ML-r2SCAN with HSE06 band edges predicts that BeCu on ZnS(001) (remark: this method failed a lab check) has an n-SBH of 1.2 eV.